# Surrogate-model predictions for possibly hypothetical materials

When Ba2Ra2Sn10N9O9 (space group P-3m1, no. 164) is calculated with ML-r2SCAN meta-GGA, the mean linear thermal expansion at 300 K is 7.9 ppm/K.
We ran an ML model of the study of a defect (r2SCAN, against HSE06's band edges, with one trapped carrier's self-interaction removed) on Mg_In in InAlP2 (space group Pna21, no. 33) (remark: further charges may be stable) and found that its defect's formation energy in mid-gap, under the growth that favours it is 0.26 eV.